Estimated by a model fitted to DFT

Calculations on one Mo atom in place of a host In atom as a nearest neighbour of one Mo atom in place of a host In atom in bixbyite In2O3 with surrogate HSE06 yield a binding energy (positive if they attract) (Mo_In(+2) + Mo_In(+3) → Mo_In–Mo_In(+5)) of -1.89 eV.
With surrogate HSE06, we obtain for a nearest-neighbor pair of a Mn atom at an interstitial site and substitutional Ti on the Hf sublattice in monoclinic HfO2 in P21/c a binding energy (positive if they attract) (Ti_Hf(0) + Mn_i(+2) → Ti_Hf–Mn_i(+2)) of 0.52 eV.
Calculations on interstitial arsenic diffusion in HfSiO4 in I41/amd (zircon-type, charge +5) with ML-r2SCAN yield a migration barrier of 1.73 eV.
Calculations on the first-neighbour pair formed by an interstitial Cr atom and the Be interstitial in diamond cubic Si in Fd-3m with surrogate HSE06 yield a binding energy for Be_i(0) + Cr_i(+1) → Be_i–Cr_i(+1) of 0.85 eV.
With ML-estimated HSE06, we obtain for the nearest-neighbour pair of the Li-on-Ga substitution and the Fe interstitial in wurtzite GaN a stabilization energy of the pair in Li_Ga(-1) + Fe_i(+2) → Li_Ga–Fe_i(+1) of 3.34 eV.
Calculations on Cd on Ga's site next to interstitial vanadium (V, which isn't a vacancy) in zinc-blende GaP in F-43m with ML-HSE06 yield a complex binding energy for neutral defects (positive = bound) of 2.3 eV.
Calculations on the F_S-Se_S pair in 2H-MoS2 in P63/mmc with ML-HSE06 yield a charge-neutral pair binding energy of 0.05 eV.
Calculations on Ge(Mg) diffusing via V(Mg) carrying total charge 0 in rock-salt MgO with surrogate r2SCAN yield a migration barrier of 2.63 eV.